Estimates for ideal, clean interfaces

Crystal; Method; Remark; Ideal work of separation [J m⁻²]
Cccm SrGa2Te4 (110) covered by Pnma YCuS2 (001); surrogate r2SCAN+rVV10; -; 0.46
Pm-3m HfIr3 (100) covered by Pnma Cr3C2 (001); surrogate r2SCAN+rVV10; -; 6.36
Cr(110) on MoB2(10−14) (rhombohedral MoB2 structure); surrogate r2SCAN+rVV10; this method has passed no lab check, and failed one on pairs that react; 4.37
F-43m AgI (110) covered by Pm-3m TiRu (100); surrogate r2SCAN+rVV10; this method failed a lab check: work of separation; 1.7
Fm-3m Ir(100) on Pm-3m TbHg(100); surrogate r2SCAN+rVV10; -; 4.85
P3121 Te (10-10) covered by Immm K2PtS2 (001); surrogate r2SCAN+rVV10; -; 0.34
R-3m NaHoS2 (0001) covered by C2/m Ni3Sn4 (20-1); surrogate r2SCAN+rVV10; this method failed a lab check: work of separation; 0.73
C2/m Nb6C5 (110) covered by R-3m Pt2Te3 (0001); surrogate r2SCAN+rVV10; -; 1.7
Pm-3m TiRu (100) covered by Pa-3 PdAs2 (100); surrogate r2SCAN+rVV10; -; 3.51
F-43m InP (111)A covered by I4/mcm CuAl2 (110); surrogate r2SCAN+rVV10; this method failed a lab check: work of separation; 1.69
I4/mmm NbPd3(112) on R-3c InBO3(10-11); surrogate r2SCAN+rVV10; this method failed a lab check: work of separation; 2.06
Pm-3m HoTl (110) covered by Pm-3m ZrRh3 (100); surrogate r2SCAN+rVV10; -; 3.93
F-43m BeS(110) on Fm-3m Na2Se(110); surrogate r2SCAN+rVV10; -; 0.61
I4/mcm Ta2Ni(110) on Pmmn Ag3Sn(001); surrogate r2SCAN+rVV10; -; 3.28
Pmmn TaNi3 (001) covered by P6/mmm CoSn (10-10); surrogate r2SCAN+rVV10; -; 4.08
P213 RuGe (110) covered by Pm-3m LaSn3 (100); surrogate r2SCAN+rVV10; this method failed a lab check: work of separation; 2.13